# Machine-learning estimates for known or invented materials (not first-principles results)

AlAs$_{4}$Ga$_{3}$ in P-43m, #215, $\mathrm{Si_{Ga}}$ | ML-r2SCAN with HSE06 band edges (remark: further charges may be stable) | transition level above valence band (+1/0) 1.7 eV